Properties predicted by machine learning for possibly hypothetical materials (not simulated directly).

formula & symmetry & case & theory & remark & result \\
\hline
Th$_3$C$_4$As & I222 & - & ML-DFT-r2SCAN & - & α$_V$/3 at 300 K 7.1 ppm/K \\
LiB2H13C5N6 & C2/c & at 300 K & ML-r2SCAN+rVV10 & - & isotopically pure lattice thermal conductivity 1.56 W/mK \\
Sc$_6$SiPd$_7$Ru$_3$ & P1 & - & ML-DFT-r2SCAN & - & B$_0$ 150 GPa \\
Ra$_2$Pt$_3$O$_8$ & C2/m & (100) slab & ML-DFT-r2SCAN & - & IP 1.61 eV \\
melt-quenched amorphous GeSrTiZnO$_x$ (Ge:Sr:Ti:Zn = 35:32:21:12) & - & - & ML-r2SCAN+rVV10 & a learned potential made the glass & dens. 4.41 g/cm3 \\
NaNbO$_3$ & R$\bar{3}$ & (0001) slab & ML-DFT-r2SCAN & - & IP 5.52 eV \\
ScPdAs & P63mc & As migration by the vacancy mechanism, path: the easiest & ML-r2SCAN on a learned potential's paths & - & migration barrier 1.69 eV \\
Ag27Cu5 & P4/mmm & - & ML-DFT-r2SCAN & - & shear modulus of elasticity 29.6 GPa \\
LaPdIn & P$\bar{6}$2m & In/Pd site exchange, charge: 0 & ML-DFT-r2SCAN & - & site-exchange energy for two neighboring atoms 1.03 eV \\
Sm$_2$CuAs$_3$O & Pnma & - & ML-DFT-r2SCAN & 4f levels left out & estimated energy band gap 0.00 eV \\
SmRh(100) on a PdP$_2$O$_6$(010) substrate & - & - & ML-r2SCAN+rVV10 & this method failed a lab check & work of separation 2.62 J m-2 \\
MoP(10$\bar{1}$0) on a TiAl$_3$(001) substrate, fit 4 & - & - & ML-r2SCAN+rVV10 & this method failed a lab check & work of separation 3.75 J m-2 \\
CaGd$_2$(SeO$_3$)$_4$ & P$\bar{1}$ & Gd$_\text{Ca}$ center, growth conditions giving the lowest defect formation energy & ML-r2SCAN with HSE06 band edges & further charges may be stable & formation energy for E$_F$ in the middle of the band gap 0.58 eV \\
InTeCl in bilayer form & - & - & ML-r2SCAN+rVV10 & this method failed a lab check & work of separation 0.211 J m-2 \\
ScCu/Si(111) metal-semiconductor junction, with interfacial Ga & - & - & ML-DFT-r2SCAN & - & interface energy -0.47 J m-2 \\
melt-quenched amorphous germanium silicon oxide (Si/(Ge+Si) = 0.32) & - & - & ML-r2SCAN+rVV10 & a learned potential made the glass & energy of formation from the elements -2.12 eV/atom \\
GdInF$_6$ & Fm$\bar{3}$m & - & ML-DFT-r2SCAN & - & B$_0$ 82 GPa \\
Be$_3$V$_2$N$_4$ & P$\bar{6}$m2 & - & ML-DFT-r2SCAN & - & formation energy from the elements -1.19 eV/atom \\
BaAgCuSiS$_4$ & C2 & carriers: holes & ML-HSE06 with spin-orbit coupling where it matters, averaged at 300 K, over all directions & - & average hole effective mass (HSE06) 0.65 m₀ \\
VZn$_6$ & R$\bar{3}$ & (11$\bar{2}$6) slab & ML-DFT-r2SCAN & - & work function Φ 4.23 eV \\
sillenite Bi$_{12}$GeO$_{20}$ & - & Vac$_\text{O}$ center, growth conditions giving the lowest defect formation energy & ML-r2SCAN with HSE06 band edges & further charges may be stable & formation energy for E$_F$ in the middle of the band gap 0.35 eV \\
Cs$_5$K$_{10}$Fe$_9$F$_{42}$ & Pmn2$_1$ & - & ML-r2SCAN+U & - & hole effective mass m$_h$* 22.5 m₀ \\
melt-quenched amorphous Si-Ta-Al-O-N (cation ratio Si:Ta:Al = 42:36:22, N/(N+O) = 0.27) & - & - & ML-DFT-r2SCAN & a learned potential made the glass & estimated gap with tail states 2.66 eV \\
Cu$_2$Nb$_3$ & P$\bar{3}$m1 & - & ML-r2SCAN, from the Fermi surface & - & average unscreened plasma frequency 4.87 eV \\
Ho$_2$W$_5$O$_{13}$ & P$\bar{1}$ & - & ML-r2SCAN+rVV10 & - & B$_0$ 179 GPa \\
1L-arsenene in contact with 1T-TaSe$_2$ & - & - & ML-r2SCAN+rVV10 & - & work per unit area to rigidly separate the interface 0.28 J m-2 \\
CaAc2O4 & Cmcm & Y on Ac's site & ML-r2SCAN with HSE06 band edges & further charges may be stable & ε(0/+) − E$_v$ 0.63 eV \\
NaUCl6 & P-31c & - & ML-r2SCAN+rVV10 & - & estimated energy band gap 1.83 eV \\
Y$_2$ZnS$_4$ & Pnma & Zr$_\text{Y}$ center & ML-DFT-HSE06 & further charges may be stable & ε(0/+) − E$_v$ 2.48 eV \\
BaAu$_2$S$_4$ & I4$_1$/a & - & ML-DFT-r2SCAN & - & ε(0) 11.5 \\
Zr3Zn2AlN & Fd-3m & - & ML-DFT-PBEsol & - & formation energy from the elements -0.90 eV/atom \\
FePaPbO$_5$ & P2/c & - & ML-r2SCAN+U & - & hole effective mass m$_h$* 2.42 m₀ \\